# Output of a DFT surrogate

Formula, Symmetry, System, Functional, Remark, Result
Tl2ScSbTe4, P2/m, "neutral Sb vacancy, Sb-rich", ML-r2SCAN+rVV10, -, formation energy 0.69 eV
VSi2 (0001) (C40 structure) covered by NiAl (110), -, -, ML-r2SCAN+rVV10, this method failed a lab check, work of separation 3.37 J/m2